Surrogate-model predictions for materials that may not exist

Calculations on melt-quenched amorphous zirconium-silicon-boron-nitrogen (17 at.% Zr, 51 at.% Si, 9 at.% B and 23 at.% N, density 2.800 g/cm³) with ML-r²SCAN+rVV10 (remark: a learned potential made the glass) yield a modulus of elasticity in tension of 172 GPa.
Calculations on melt-quenched amorphous Si-Y-La-O (cation ratio Si:Y:La = 59:28:13) with ML-r²SCAN+rVV10 (remark: a learned potential made the glass) yield a modulus of elasticity in tension of 82 GPa.
Calculations on melt-quenched amorphous zinc-arsenic-tellurium (17 at.% Zn, 8 at.% As and 75 at.% Te) with ML-r²SCAN+rVV10 (remark: a learned potential made the glass) yield a modulus of elasticity in tension of 22.1 GPa.
With ML-DFT-r2SCAN, we obtain for amorphous Ti48Zr34Ta18 (remark: a learned potential made the glass; the modulus is about 15% above a fully relaxed glass's) a modulus of elasticity in tension of 77 GPa.
Calculations on amorphous Sn47In37Ga16 oxide with ML-r²SCAN+rVV10 (remark: a learned potential made the glass) yield a modulus of elasticity in tension of 120 GPa.
Calculations on melt-quenched amorphous iron-boron-phosphorus (53 at.% Fe, 13 at.% B and 34 at.% P) with ML-DFT-r2SCAN (remark: a learned potential made the glass; the modulus is about 15% above a fully relaxed glass's) yield a modulus of elasticity in tension of 159 GPa.
With ML-r²SCAN+rVV10, we obtain for melt-quenched amorphous Ba-Mg-La-Nb-O (cation ratio Ba:Mg:La:Nb = 52:28:15:5) (remark: a learned potential made the glass) a modulus of elasticity in tension of 54 GPa.
With ML-r²SCAN+rVV10, we obtain for melt-quenched amorphous Si$_{37.2}$Ca$_{5.1}$O$_{14.4}$N$_{43.3}$ (remark: a learned potential made the glass) a modulus of elasticity in tension of 184 GPa.
Calculations on melt-quenched amorphous Si$_{23.4}$Hf$_{12.1}$O$_{51.6}$N$_{12.9}$ with ML-r²SCAN+rVV10 (remark: a learned potential made the glass) yield a modulus of elasticity in tension of 107 GPa.
Calculations on melt-quenched amorphous Bi-Te-Ga-Hf-O (cation ratio Bi:Te:Ga:Hf = 37:28:20:15) with ML-r²SCAN+rVV10 (remark: a learned potential made the glass) yield a modulus of elasticity in tension of 57 GPa.
Calculations on melt-quenched amorphous Zn-Ga-Sn-O (cation ratio Zn:Ga:Sn = 52:25:23) with ML-r²SCAN+rVV10 (remark: a learned potential made the glass) yield a modulus of elasticity in tension of 108 GPa.
With ML-DFT-r2SCAN, we obtain for amorphous niobium-hafnium (78 at.% Nb and 22 at.% Hf) (remark: a learned potential made the glass; the modulus is about 15% above a fully relaxed glass's) a modulus of elasticity in tension of 91 GPa.
With ML-r²SCAN+rVV10, we obtain for amorphous Te68Ti32 oxynitride with 54% N (remark: a learned potential made the glass) a modulus of elasticity in tension of 58 GPa.
Calculations on melt-quenched amorphous Al/Na/Ta-doped ZrO$_2$ (9 cation % Al, 8 cation % Na and 6 cation % Ta) with ML-r²SCAN+rVV10 (remark: a learned potential made the glass) yield a modulus of elasticity in tension of 129 GPa.
With ML-DFT-r2SCAN, we obtain for amorphous gold-iron-yttrium-boron (65 at.% Au, 7 at.% Fe, 7 at.% Y and 21 at.% B) (remark: a learned potential made the glass; the modulus is about 15% above a fully relaxed glass's) a modulus of elasticity in tension of 77 GPa.
With ML-r²SCAN+rVV10, we obtain for melt-quenched amorphous Hf$_{23.6}$B$_{6.8}$Ti$_{5.4}$O$_{56.5}$N$_{7.7}$ (remark: a learned potential made the glass) a modulus of elasticity in tension of 136 GPa.
With ML-r²SCAN+rVV10, we obtain for amorphous In41Zn41S18 oxide (remark: a learned potential made the glass) a modulus of elasticity in tension of 87 GPa.
Calculations on amorphous N72Y28 oxide with ML-r²SCAN+rVV10 (remark: a learned potential made the glass) yield a modulus of elasticity in tension of 48.7 GPa.
Calculations on amorphous Si53B39P8 oxide with ML-r²SCAN+rVV10 (remark: a learned potential made the glass) yield a modulus of elasticity in tension of 44.7 GPa.
With ML-r²SCAN+rVV10, we obtain for melt-quenched amorphous tin-germanium-phosphorus-sulfur (17 at.% Sn, 11 at.% Ge, 27 at.% P and 45 at.% S) (remark: a learned potential made the glass) a modulus of elasticity in tension of 25.7 GPa.
With ML-r²SCAN+rVV10, we obtain for melt-quenched amorphous Si-B-P-Al-O (cation ratio Si:B:P:Al = 39:25:22:14) (remark: a learned potential made the glass) a modulus of elasticity in tension of 53 GPa.
Calculations on melt-quenched amorphous IGZO (In:Zn:Ga = 58:26:16) with ML-r²SCAN+rVV10 (remark: a learned potential made the glass) yield a modulus of elasticity in tension of 106 GPa.
Calculations on amorphous cobalt-zirconium-hafnium (74 at.% Co, 15 at.% Zr and 11 at.% Hf) with ML-DFT-r2SCAN (remark: a learned potential made the glass; the modulus is about 15% above a fully relaxed glass's) yield a modulus of elasticity in tension of 132 GPa.
Calculations on melt-quenched amorphous palladium-titanium-silicon-nitrogen (20 at.% Pd, 8 at.% Ti, 52 at.% Si and 20 at.% N) with ML-DFT-r2SCAN (remark: a learned potential made the glass; the modulus is about 15% above a fully relaxed glass's) yield a modulus of elasticity in tension of 113 GPa.